Estimated by a model fitted to DFT

Q: What does estimated r²SCAN+rVV10 give for a film of Fm-3m palladium(111) on C2/c Pd5B2(100)?
A: The work of separation is 3.7 J/m².

Q: What does estimated r²SCAN+rVV10 give for a film of Pnnm Pd2B(110) on P6_3/mmc Ta2GaC(0001)?
A: The work of separation is 4 J/m².